compound; symmetry; system; method; remark; result
Ag (elemental silver); -; dilute-limit Ru incorporation; ML-r2SCAN meta-GGA; -; heat of solution from its element 2.03 eV
monoclinic NaLaFeTcO₆; P2₁/m; -; ML-r2SCAN+U; -; formation energy -2.30 eV/atom
triclinic CoCr₃RhO₁₂; P1̄; -; ML-r2SCAN+U, with HSE06's ε∞; -; static dielectric constant 9.7
orthorhombic Ba₃Sr₂Mg₃Ti₂N₈; Cmc2₁; lanthanum incorporated on the strontium sublattice, in the growth that favours it most; ML-r2SCAN with HSE06 band edges; further charges may be stable; formation energy with Fermi level in mid gap -0.49 eV
KMnAs; P4/nmm; -; ML-r2SCAN+rVV10; without LO-TO splitting; highest zone-center phonon frequency 228 cm-1
amorphous Si10Sb11Se43Te36; -; -; ML-HSE06 hybrid DFT; a learned potential made the glass; predicted gap without tail states 1.62 eV
Pb2ZrTiO6; P4mm; Nb on Zr's site, in the growth that favours it most; ML-r2SCAN with HSE06 band edges; further charges may be stable; formation energy with Fermi level in mid gap 0.09 eV
(001)-oriented orthorhombic Zr₆Si surface; Cmme; -; ML-r2SCAN meta-GGA; -; work function 3.88 eV
monoclinic K₂Nd₈Se₁₃; C2/m; -; ML-r2SCAN meta-GGA; -; bulk modulus 34.9 GPa
rhombohedral LiGa₃GeSnSb; R3m; -; ML-r2SCAN+D4; -; shear modulus 31.2 GPa
Nb; Im-3m; dilute Al solute; ML-r2SCAN meta-GGA; -; heat of solution from its element -0.75 eV
(112)-oriented tetragonal HfCoAl₅ surface; P4/mmm; -; ML-r2SCAN meta-GGA; -; surface energy 1.66 J/m2
KTaO₃(110)/Ca₂Ta₂O₇(100), coincidence cell 2; -; -; ML-r2SCAN+rVV10; this method failed a lab check; work of separation 1.47 J/m²
Zn2CdSb2; P2/c; -; ML-r2SCAN+rVV10; -; shear modulus 19.8 GPa
Ni₃Sn₄(100)/NaBiO₃(0001) Schottky contact; -; -; ML-r2SCAN+rVV10 with HSE06 band edges; this method failed a lab check; electron barrier -0.71 eV
trigonal RbNaVF₆; P312; -; ML-r2SCAN meta-GGA; -; mean electron effective mass 40 m_e